BaGeSiS4 (P21/m, no. 11), Al_Ge by ML-DFT-HSE06 (remark: further charges may be stable) -> (0/1-) thermodynamic transition level above the valence band edge 2.48 eV
CaSe (Fm-3m), Li on Ca's site by ML-r²SCAN+rVV10 with HSE06 band edges (remark: further charges may be stable) -> (0/1-) thermodynamic transition level above the valence band edge 0.29 eV
Bi4Te5S (R-3m, no. 166), N_S by ML-r²SCAN+rVV10 with HSE06 band edges (remark: further charges may be stable) -> (0/1-) thermodynamic transition level above the valence band edge 0.00 eV
Na3GaH5 (P4/mbm), H vacancy by ML-r²SCAN with HSE06 band edges (remark: further charges may be stable) -> (0/1-) thermodynamic transition level above the valence band edge 2.50 eV